## monoclinic La4PtCu3 in Pm
ML-r2SCAN results
estimated band-gap energy: 0.00 eV